Provenance: each value below was estimated by a machine-learned model emulating the named method, and none was calculated or measured. Some random noise has been added.

Checked the estimated HSE06 interstitial binding energy (relative to the existing neutral cluster and a distant neutral interstitial, positive if bound) for a single Pd interstitial added to a complex of one vacancy and four Se on adjoining lattice sites in Si and got about 0.6 eV.
Entry for an interstitial Ag atom added to a monovacancy with two Se substituted in its first shell in silicon: estimated HSE06 trapping energy (energy released when the neutral cluster binds one more neutral interstitial) = 3.3 eV.
We consider a layer of Mo(110) on a substrate of TaN-ended ε-Fe2N-type Ta2N(10-11) with 5.6 atoms of N per square nanometre sandwiched between them (remark: this method has passed no lab check, and failed one on pairs that react), for which the estimated r2SCAN+rVV10 relaxed work of separation is 3.3 J/m².
The estimated HSE06 result for the binding energy (separated minus paired, all defects neutral) of fluorite CaF2 containing interstitial Zn and one Na atom in an interstitial position as nearest neighbours is about 0.11 eV.
